Surrogate-model predictions

Within ML-estimated r2SCAN+rVV10, P-62m SrP(10-10) covered by R-3m NaRhO2(0001) is found to have a W_sep of 0.6 J/m².

Within ML-estimated r2SCAN+rVV10, Fd-3m LaRu2(111) covered by Fd-3m Pd13Te3(111) is found to have a W_sep of 3.7 J/m².

Within ML-estimated r2SCAN+rVV10, P6_3mc BeO(0001)A covered by F-43m ThNiSn(110) is found to have a W_sep of 1.9 J/m².

Within ML-estimated r2SCAN+rVV10, Fm-3m DyH2(111) covered by I4_1md TaP(101) is found to have a W_sep of 2.5 J/m².

Within ML-estimated r2SCAN+rVV10, P63/mmc Ti2InN(0001) on I4/mmm TiGa3(001) is found to have a W_sep of 4.3 J/m².

R-3 CrGeTe3(0001) covered by P6_322 Ni3N(0001) was studied in ML-estimated r2SCAN+rVV10 (remark: this method failed a lab check: work of separation), where its W_sep equals 1.7 J/m².

P4/mmm FePd(101) on Fm-3m Rh2P(111) was studied in ML-estimated r2SCAN+rVV10, where its W_sep equals 3 J/m².

Within ML-estimated r2SCAN+rVV10, Fm-3m NiSi2(110) covered by P6_3/mmc Ta2AlC(0001) is found to have a W_sep of 4.3 J/m².

Fm-3m Rh(110) on Cmcm HfSi2(021) was studied in ML-estimated r2SCAN+rVV10, where its W_sep equals 4.9 J/m².

Within ML-estimated r2SCAN+rVV10, P-31c Ti3O(0001) covered by Fm-3m ThN(100) is found to have a W_sep of 2.7 J/m².

Within ML-estimated r2SCAN+rVV10, Fddd TiGe2(001) on P21212 Pd7Se4(010) is found to have a W_sep of 2.6 J/m².

P4/nmm BaHfN2(001) covered by Pnma SrHfO3(010) was studied in ML-estimated r2SCAN+rVV10, where its W_sep equals 2.8 J/m².

Within ML-estimated r2SCAN+rVV10, C2/m TaSb2(20-1) covered by P6/mmm ZrB2(10-11) is found to have a W_sep of 2 J/m².

Within ML-estimated r2SCAN+rVV10, Cmcm YSi(111) on Pnma PrScO3(100) (remark: this method failed a lab check: work of separation) is found to have a W_sep of 1.4 J/m².

Pnma NdRhO3(001) covered by Fm-3m Rb2Se(110) was studied in ML-estimated r2SCAN+rVV10, where its W_sep equals 1.1 J/m².

Pm-3m ScRh3(110) covered by Fm-3m ZrN(100) was studied in ML-estimated r2SCAN+rVV10, where its W_sep equals 3.2 J/m².

Fd-3m ZrW2(100) covered by Fm-3m LaH2(110) was studied in ML-estimated r2SCAN+rVV10, where its W_sep equals 2.2 J/m².

Within ML-estimated r2SCAN+rVV10, Pnma SrTa2O6(101) covered by P6/mmm LaCu2(0001) (remark: this method failed a lab check: work of separation) is found to have a W_sep of 1 J/m².

Within ML-estimated r2SCAN+rVV10, F-43m InP(100) on P4/nmm SrTiN2(001) is found to have a W_sep of 0.9 J/m².

Fm-3m Li2O(111) covered by P6_3/mmc NiSb(10-11) was studied in ML-estimated r2SCAN+rVV10 (remark: this method failed a lab check: work of separation), where its W_sep equals 0.9 J/m².

P6/mmm ThNi2(10-11) covered by Fm-3m TbAs(100) was studied in ML-estimated r2SCAN+rVV10, where its W_sep equals 2 J/m².

Within ML-estimated r2SCAN+rVV10, Pm-3m LaSn3(110) covered by Pm-3m ScPt(110) is found to have a W_sep of 2.1 J/m².

Within ML-estimated r2SCAN+rVV10, Fd-3m LaMg2(100) on I4/mmm VNi3(001) is found to have a W_sep of 2.9 J/m².

I4/mcm Mo5Si3(101) covered by Cmcm Nb2B3(010) was studied in ML-estimated r2SCAN+rVV10, where its W_sep equals 4.3 J/m².

Pm-3m Cu3Au(110) covered by Fm-3m NbN(100) was studied in ML-estimated r2SCAN+rVV10, where its W_sep equals 2 J/m².

Within ML-estimated r2SCAN+rVV10, Pm-3m LaZn(110) covered by Pbcn Mo2C(010) is found to have a W_sep of 3.4 J/m².

P-3m1 CaZn2As2(0001) covered by R-3m Cs2O(0001) was studied in ML-estimated r2SCAN+rVV10, where its W_sep equals 0.4 J/m².

R-3c AlF3(01-12) on Pnnm FeSe2(010) was studied in ML-estimated r2SCAN+rVV10, where its W_sep equals 0.7 J/m².

R-3m RbSmS2(10-11) covered by Fm-3m Pt(111) was studied in ML-estimated r2SCAN+rVV10 (remark: this method failed a lab check: work of separation), where its W_sep equals 1.2 J/m².

Pm-3m Pd3Sn(100) covered by P2_1/c MoO2(010) was studied in ML-estimated r2SCAN+rVV10, where its W_sep equals 1.4 J/m².

Fm-3m Pt(100) covered by Pm-3m RuAl(110) was studied in ML-estimated r2SCAN+rVV10, where its W_sep equals 4.7 J/m².

I-42m Cu2ZnGeSe4(001) covered by Fdd2 Y3Ge5(001) was studied in ML-estimated r2SCAN+rVV10 (remark: this method failed a lab check: work of separation), where its W_sep equals 1.1 J/m².